Surrogate-model predictions for real and hypothetical materials

When Mg₆RhZr (space group #123) is calculated with ML-r2SCAN meta-GGA, the bulk modulus is 61 GPa.
When CuLaSn (space group #194) is calculated with ML-r2SCAN meta-GGA, the bulk modulus is 71 GPa.
When IrRhSe₈Ti₃ (space group #5) is calculated with ML-r2SCAN meta-GGA, the bulk modulus is 71 GPa.
We ran ML-r2SCAN+rVV10 on As₂Br₉Tl₃ (space group #8) and found that its bulk modulus is 17.5 GPa.